Estimated by a model fitted to DFT

{"compound": "wurtzite AlN", "space_group": "P63mc", "system": "one As atom in place of a host N atom adjacent to one W atom in place of a host Al atom", "method": "ML-estimated HSE06", "complex binding energy, As_N(0) + W_Al(+1) → As_N–W_Al(+1) [eV]": 0.86}
{"compound": "AlAs", "system": "Se_As bound to a nearest-neighbour As vacancy with charge +2, zinc-blende", "method": "ML-estimated r2SCAN", "kinetic barrier to long-range diffusion [eV]": 2.51}
{"compound": "hafnon, HfSiO4", "system": "substitutional molybdenum on the silicon sublattice paired with tin on the hafnium site", "method": "estimated HSE06", "binding energy for all-neutral constituents [eV]": 0.31}
{"compound": "quartz (SiO2)", "space_group": "P3221", "system": "Ag_Si-Na_i pair", "method": "ML-predicted HSE06", "binding energy for E_F pinned at the conduction band's bottom [eV]": 1.15}
{"compound": "diamond-cubic Ge", "space_group": "Fd-3m", "system": "complex of a Ge vacancy and an extra, interstitial Be atom", "method": "estimated HSE06", "remark": "shallow levels aren't counted", "0/-1 ionization level above the VBM [eV]": 0.21}
{"compound": "hexagonal La2O3", "system": "Mo on La's site next to Zn on La's site", "method": "ML-predicted HSE06", "remark": "shallow levels aren't counted", "transition level above valence band (+1/0) [eV]": 2.64}
{"compound": "fluorite CaF2", "system": "Ta substituting for Ca paired with a vacant F site", "method": "ML-estimated HSE06", "binding energy (positive if they attract) (between neutral defects) [eV]": 1.16}
{"compound": "Al2O3", "space_group": "C2/m", "system": "diffusing Ag interstitials in the 0 charge state, θ-phase", "method": "ML-estimated r2SCAN", "diffusion barrier [eV]": 0.21}
{"compound": "Si2N2O", "system": "-2 state of mobile interstitial C, orthorhombic", "method": "ML-predicted HSE06", "migration enthalpy [eV]": 2.03}
{"compound": "wurtzite GaN", "system": "S on N's site next to interstitial F", "method": "ML-HSE06", "neutral-state association energy [eV]": 3.19}
{"compound": "4H-SiC", "system": "interstitial Mo with charge +3", "method": "ML-HSE06", "hopping barrier for long-range diffusion [eV]": 2.91}
{"compound": "HfZrO4", "space_group": "Pc", "system": "interstitial Fe diffusion, ordered ferroelectric, charge +2", "method": "ML-HSE06", "diffusion barrier [eV]": 2.31}